Estimates, from a fitted model

Columns: ML-estimated elastic constant C44 [GPa]; ML-estimated linear thermal expansion coefficient [10⁻⁶/K]; ML-estimated thermal conductivity [W/mK]; ML-estimated highest zone-centre phonon frequency [cm⁻¹]; ML-estimated volume per atom [Å³]
Cd₀.₀₂Mg₀.₉₈O (Fm3̄m): 152, 11.3, 25.8, 472, 9.4
TiNi2: 90, 11.4, 14.5, 334, 12.4
Ag₃Pt: 57, 13.9, 223, 183, 16.3
Ta₃In: 42.7, 7.4, 12.2, 202, 18.6
EuAg3: 24.4, 21.1, 33.8, 140, 23
Ca₃Ta₂CuCl₃F₁₅: 17.9, 15.2, 1.26, 729, 15.7
Gd₄MgPd: 21.5, 14.8, 2.15, 176, 28
SmCoSb2: 50, 12.7, 12.6, 214, 22
SrSbHSI₂: 10.9, 25.3, 0.53, 1187, 30
Rb₂WI₆ (Fm3̄m): 8.0, 33.3, 0.63, 190, 40
PtC (platinum carbide): 75, 9.4, 25.4, 999, 11.7
Sn₀.₇₅Ge₀.₂₅Te (Fm3̄m): 18.0, 19.0, 1.91, 60.3, 31
Gd₂Se₂O₇: 40.6, 12.6, 2.54, 806, 14.1
Ho₀.₂₅Lu₀.₇₅: 28.1, 9.9, 12.0, 138, 30
CsTb3Ga7Co6: 31.1, 14.4, 7.7, 289, 18.9
RbNi3: 15.4, 19.9, 16.6, 302, 19.2
Br2O5: 11.3, 43.6, 2.19, 895, 15.9
Ta0.1N0.9: 11.2, 24.5, 3.63, 2272, 15.0
ErRh₁₀W₂: 127, 8.1, 29.0, 258, 14.7
AgIrO₂: 17.7, 4.1, 11.7, 643, 13.0
InN₂ (Pa3̄): 93, 7.8, 31.7, 1042, 11.4
CaSn4Ge3O15: 75, 5.0, 6.9, 851, 11.5
Al₂NbNi (R3̄m): 101, 10.3, 26.4, 424, 14.5
HNi₃: 94, 13.5, 52, 647, 8.6